## K2MoO4 (Fd-3m)
ML-r2SCAN meta-GGA results
bulk modulus: 42.0 GPa

## monoclinic MoSi2O6 (C2/c)
ML-HSE06 hybrid DFT results
predicted band gap: 1.79 eV

## amorphous Al27.6Sc12.4O60
ML-r²SCAN+rVV10 results
remark: a learned potential made the glass
Young's modulus: 145 GPa

## Cr3Ru on amorphous Al2O3
ML-r2SCAN meta-GGA results
remark: a learned potential made the glass; this method failed a lab check
effective work function: 4.17 eV

## amorphous GeSiTeS (atomic ratio Ge:Si:Te:S = 30:27:20:23)
ML-r²SCAN with HSE06's shift results
remark: a learned potential made the glass; this method failed a lab check
predicted Tauc gap: 0.91 eV

## Fe(110)/1L-Bi2Te3 contact
ML-r²SCAN+rVV10 results
unrelaxed work of separation: 2.30 J/m²

## amorphous Hf56Al44 oxynitride with 50% N
ML-r2SCAN meta-GGA results
remark: a learned potential made the glass
static dielectric constant: 18.1

## rock-salt KH(100)/tetragonal Ga2AsP(100) [zincblende (110)] interface, lattice match 3
ML-r²SCAN+rVV10 with HSE06 band edges results
valence offset (film less substrate): -1.35 eV

## cubic Nb (Im-3m), Ru in dilute solid solution
ML-r2SCAN meta-GGA results
heat of solution from its element: -1.14 eV

## Er2Zr (Cmcm), (110) surface
ML-r2SCAN meta-GGA results
surface energy: 1.29 J/m²

## orthorhombic Rb3Np2PuS6 (Ccc2)
ML-r²SCAN+rVV10 results
remark: without LO-TO splitting
highest zone-center phonon: 288 cm⁻¹

## Sn2OsS4O2 (P21/c), (11-1) surface
ML-r2SCAN meta-GGA results
work function: 5.52 eV

## monoclinic ordered MgTe0.5S0.5 (Cm)
ML-r2SCAN meta-GGA results
electron effective mass: 0.254 electron masses

## NiO (C2/m), (31-1) surface
ML-r2SCAN meta-GGA results
surface energy: 1.06 J/m²

## SrTiO3/SrSnxTi1−xO3 (x = 0.75) heterojunction (substrate: SrTiO3(001))
an ML model of a dielectric-dependent hybrid+SOC results
remark: this method failed a lab check
hole barrier from the first layer into the second: 0.80 eV

## amorphous Si22.7Al8.5Y4.3O64.5
ML-r2SCAN meta-GGA results
remark: a learned potential made the glass
predicted gap with tail states: 4.70 eV

## cubic SrLaAu2 (Fm-3m)
ML-r2SCAN meta-GGA results
shear modulus: 20.1 GPa

## cubic ScPdSb(110)/tetragonal CuInS2(101) interface
ML-r²SCAN+rVV10 with HSE06 band edges results
valence offset (film less substrate): 0.95 eV

## orthorhombic RbScZnP3Cl15 (Pmn2_1)
ML-DD-r²SCANH with spin-orbit coupling results
predicted band gap: 6.08 eV

## Ge/AlxGa1−xAs (x = 0.5625) heterojunction (substrate: GaP0.5Sb0.5(001))
ML-HSE06+SOC results
remark: this method failed a lab check
hole barrier from the first layer into the second: 0.89 eV

## hexagonal La6AlSb2 (P-62m)
ML-r²SCAN+rVV10 results
bulk modulus: 47.3 GPa

## rhombohedral Pb3ZrO4 (R3m)
ML-r²SCAN+U+rVV10 results
predicted band gap: 0.00 eV

## hexagonal CaAgP(10-10)/cubic BAs(110)
ML-r²SCAN+rVV10 results
remark: this method failed a lab check
work of separation: 1.50 J/m²

## monoclinic La12Ir7Pd4Rh (C2/m)
ML-r2SCAN meta-GGA results
predicted band gap: 0.00 eV